Zr5Sb4 in P63/mcm, (10-10) surface by ML-RPBE => RPBE adsorption energy of CO -2.10 eV
Y4N2S3 in C2/m by ML-r2SCAN meta-GGA => total (electronic + ionic) dielectric constant 13.9
Pd₃B (001) (Pnma)/Ru (0001) (P6₃/mmc) stack by ML-r2SCAN+rVV10 (remark: this method failed a lab check) => ideal work of separation (W_sep) 4.02 J/m^2
Tm/GaN (000-1) stack by ML-r2SCAN meta-GGA => interfacial energy γ -3.40 J/m^2
GdSb (100) (Fm-3m)/Sr₄P₂O (110) (I4/mmm) stack by ML-r2SCAN+rVV10 (remark: this method failed a lab check) => ideal work of separation (W_sep) 0.65 J/m^2
orthorhombic Ba₂Ge₂Zn in #71, (112) surface plane by ML-GGA-PBEsol => surface energy σ 0.57 J/m^2
tetragonal Ge in #141, isolated Ti impurity by ML-r2SCAN meta-GGA => enthalpy of dissolution of the solute from its elemental form 0.13 eV
rhombohedral Be₂CdCaTe₄ in #160 by ML-r2SCAN+rVV10 => shear modulus 18.1 GPa
SiC₂N₄ (100) (Pn-3m)/As₂Te₃ (001) (C2/m) stack by ML-r2SCAN+rVV10 (remark: this method failed a lab check) => ideal work of separation (W_sep) 0.49 J/m^2
cubic SnAl₂S₄ in #227 by ML-r2SCAN meta-GGA => effective mass of a hole (m*h) 0.68 m0
Bi (01-12)/ML Bi₂Te₃ by ML-r2SCAN+rVV10 with HSE06 band edges (remark: this method failed a lab check) => φBn -0.65 eV
ZrRu2 on SiGe(001) by ML-r2SCAN meta-GGA => interfacial energy γ -0.03 J/m^2
orthorhombic TaTi₃N₂ in #38, (010) surface plane by an ML model of the study of adsorption in HSE06+D4 (starting from r2SCAN+rVV10's structures) => ΔE_ads of S (HSE06-D4) -3.69 eV
Ta3Al23Cd14Ge28 in Cm by ML-r2SCAN meta-GGA => shear modulus 34.4 GPa
triclinic MgTiGa₂FeC₂ in #1 by ML-r2SCAN meta-GGA => bulk elastic modulus 115 GPa
monoclinic BiYS₃ in #11, S(Bi), at the allowed chemical potentials that minimize its formation energy by ML-r2SCAN+rVV10 with HSE06 band edges (remark: further charges may be stable) => defect formation enthalpy with the Fermi energy at midgap 1.22 eV